# Estimates from a network trained on simulations for real and hypothetical materials

compound & method & remark & formation energy [eV/atom] \\
\hline
62.9La2O3–27.6SiO2–9.5Al2O3 glass (mol%) & ML-r²SCAN & a learned potential made the glass & -3.47 \\
amorphous Ge10Te90 & ML-r2SCAN+D3 & a learned potential made the glass & 0.10 \\